Surrogate-model predictions

## beta-Si3N4 (P63/m), Li on Si's site next to interstitial O
surrogate HSE06 hybrid DFT results
pair binding energy for (Li_Si-O_i)⁰ from Li_Si⁰ + O_i⁰ (> 0 is attractive): 1.85 eV

## alpha-germanium, nickel–gallium complex (Ni_Ge–Ga_Ge)
surrogate HSE06 hybrid DFT results
pair binding energy for E_F at the CBM (> 0 is attractive): -0.62 eV

## diamond (carbon), sodium–sulfur complex (Na_i–S_C)
ML-estimated HSE06 hybrid DFT results
pair binding energy for (S_C-Na_i)²⁺ from S_C⁺ + Na_i⁺ (> 0 is attractive): -0.73 eV

## HfO2 (Pca21), Y on Hf's site next to interstitial F
ML-estimated HSE06 hybrid DFT results
remark: shallow levels aren't counted
transition level ε(-/2-) measured from the VBM: 1.4 eV

## rutile tin(IV) oxide (No. 136), carbon diffusing interstitially, q=0
ML-r2SCAN meta-GGA results
migration barrier: 1.68 eV

## InGaZnO4 (P2/m), K on Zn's site next to La on Ga's site, an ordered alloy
surrogate HSE06 hybrid DFT results
pair binding energy for (K_Zn-La_Ga)⁰ from K_Zn⁰ + La_Ga⁰ (> 0 is attractive): 0.27 eV

## hexagonal boron nitride, copper–silicon complex (Cu_i–Si_N)
ML-predicted HSE06 hybrid DFT results
pair binding energy for (Si_N-Cu_i)⁰ from Si_N⁻ + Cu_i⁺ (> 0 is attractive): 2.36 eV

## ZnTe (zinc telluride) (No. 216), zinc–nickel complex (Zn_i–Ni_i)
ML-estimated HSE06 hybrid DFT results
pair binding energy for neutral defects (> 0 is attractive): 0.37 eV

## molybdenite (moly disulfide) (No. 194), selenium–copper complex (Se_S–Cu_Mo)
ML-HSE06 hybrid DFT results
pair binding energy for E_F at midgap (> 0 is attractive): 0.15 eV

## alpha-Al2O3 (R-3c), C on O's site next to interstitial Cr
ML-predicted HSE06 hybrid DFT results
pair binding energy for (C_O-Cr_i)⁸⁺ from C_O⁶⁺ + Cr_i²⁺ (> 0 is attractive): -2.66 eV

## alpha-quartz silicon(IV) oxide, copper–phosphorus complex (Cu_i–P_Si)
ML-predicted HSE06 hybrid DFT results
remark: shallow levels aren't counted
transition level ε(0/2-) measured from the VBM: 7.15 eV

## Cu2O (Pn-3m), B migration by the interstitial mechanism, cuprite, charge -1
ML-predicted r2SCAN meta-GGA results
migration barrier: 1.19 eV

## monoclinic ZrO2 (P21/c), B on Zr's site next to C on Zr's site
ML-predicted HSE06 hybrid DFT results
remark: shallow levels aren't counted
transition level ε(2+/+) measured from the VBM: 0.72 eV

## wurtzite ZnO (P63mc), Ti on Zn's site next to interstitial Zn
ML-HSE06 hybrid DFT results
pair binding energy for (Ti_Zn-Zn_i)³⁺ from Ti_Zn⁺ + Zn_i²⁺ (> 0 is attractive): -0.87 eV

## hafnon (hafnium(IV) silicate), molybdenum–lanthanum complex (Mo_Hf–La_Hf)
ML-predicted HSE06 hybrid DFT results
remark: shallow levels aren't counted
transition level ε(3-/4-) measured down from the CBM: 0.21 eV

## cubic scandium sesquioxide, lithium–arsenic complex (Li_Sc–As_O)
surrogate HSE06 hybrid DFT results
pair binding energy for E_F at midgap (> 0 is attractive): 1.44 eV

## HfZrO4 (hafnium zirconate) (No. 7), yttrium–scandium complex (Y_Hf–Sc_Hf), modeled as an ordered alloy
estimated HSE06 hybrid DFT results
remark: shallow levels aren't counted
transition level ε(+/0) measured down from the CBM: 5.02 eV

## ZB indium monophosphide, nickel–zinc complex (Ni_i–Zn_In)
ML-estimated HSE06 hybrid DFT results
remark: shallow levels aren't counted
transition level ε(+/0) measured from the VBM: 0.61 eV

## 4H-SiC (P63mc), Bi on C's site next to Ga on Si's site
estimated HSE06 hybrid DFT results
pair binding energy for (Bi_C-Ga_Si)²⁺ from Bi_C²⁺ + Ga_Si⁰ (> 0 is attractive): 1.24 eV

## cubic boron monoarsenide (No. 216), vacancy–molybdenum complex (Vac_B–Mo_B)
surrogate HSE06 hybrid DFT results
remark: shallow levels aren't counted
transition level ε(+/0) measured down from the CBM: 1.45 eV

## zinc-blende gallium(III) antimonide (No. 216), phosphorus–beryllium complex (P_Ga–Be_Ga)
ML-HSE06 hybrid DFT results
pair binding energy for (Be_Ga-P_Ga)⁻ from Be_Ga⁻ + P_Ga⁰ (> 0 is attractive): 0.12 eV

## C54 titanium disilicide (No. 70), migration of the Al_Si–Vac_Si pair
ML-predicted r2SCAN meta-GGA results
migration barrier: 1.09 eV

## cubic yttrium sesquioxide, gallium–chlorine complex (Ga_Y–Cl_O)
surrogate HSE06 hybrid DFT results
remark: shallow levels aren't counted
transition level ε(2-/3-) measured from the VBM: 5.57 eV

## zinc-blende ZnS, nitrogen–fluorine complex (N_i–F_S)
ML-estimated HSE06 hybrid DFT results
remark: shallow levels aren't counted
transition level ε(+/0) measured from the VBM: 0.53 eV

## anatase titanium(IV) oxide (No. 141), fluorine diffusing interstitially, q=-1
ML-r2SCAN meta-GGA results
migration barrier: 0.61 eV

## zinc-blende SiGe, phosphorus–oxygen complex (P_Ge–O_Si), modeled as an ordered alloy
estimated HSE06 hybrid DFT results
remark: shallow levels aren't counted
transition level ε(+/0) measured down from the CBM: 0.45 eV

## diamond cubic Si (Fd-3m), Al on Si's site next to interstitial Mn
ML-estimated HSE06 hybrid DFT results
pair binding energy for E_F at midgap (> 0 is attractive): 1.04 eV

## rhombohedral LaAlO3 (R-3c), P on La's site next to Re on Al's site
ML-predicted HSE06 hybrid DFT results
remark: shallow levels aren't counted
transition level ε(2-/3-) measured from the VBM: 4.76 eV

## fluorite-type calcium difluoride (No. 225), nitrogen diffusing interstitially, q=+3
ML-predicted HSE06 hybrid DFT results
migration barrier: 1.07 eV

## zircon (ZrSiO4), manganese–manganese complex (Mn_Zr–Mn_Zr)
ML-estimated HSE06 hybrid DFT results
pair binding energy for neutral defects (> 0 is attractive): 0.3 eV

## hexagonal La2O3 (P-3m1), Ni on La's site next to Sc on La's site
surrogate HSE06 hybrid DFT results
pair binding energy for (Ni_La-Sc_La)⁴⁻ from Ni_La³⁻ + Sc_La⁻ (> 0 is attractive): 0.04 eV